{"formula": "film of F-43m BN(100) on Pa-3 CuS2(100)", "xc": "ML-r2SCAN+rVV10", "remark": "this method failed a lab check", "work of separation (WoS) [J/m2]": 1.38}
{"formula": "interface between crystalline Ru3Al and HfO2", "xc": "ML-r²SCAN", "remark": "a learned potential made the glass", "unrelaxed work of separation [J/m2]": 1.83}
{"formula": "InAs0.9375Sb0.0625/In0.25Al0.75As0.1875Sb0.8125 grown on InAs(001)", "xc": "ML-HSE06+SOC", "remark": "this method failed a lab check", "valence band offset (InAs0.9375Sb0.0625 relative to In0.25Al0.75As0.1875Sb0.8125) [eV]": -0.20}
{"formula": "TiN(001) deposited on Pt2Si(112)", "xc": "ML-r2SCAN+rVV10", "remark": "this method failed a lab check", "interfacial cleavage energy [J/m2]": 1.92}
{"formula": "SrSeO3", "sg": "Pnma", "case": "nitrogen-on-oxygen substitution", "xc": "ML-DD-RSH-CAM", "remark": "further charges may be stable", "(-/0) acceptor level above the valence band [eV]": 3.41}
{"formula": "(ZnO)0.555(SiO2)0.398(Nb2O5)0.047 glass", "xc": "ML-r2SCAN+rVV10", "remark": "a learned potential made the glass", "per-atom formation energy [eV atom⁻¹]": -2.36}
{"formula": "single-layer ZrSe2/Ir(100)", "xc": "ML-r2SCAN+rVV10 with HSE06 band edges", "remark": "this method failed a lab check", "Schottky barrier to the conduction band [eV]": 0.50}
{"formula": "C15 UOs2(111)", "xc": "ML-r²SCAN", "WF [eV]": 3.19}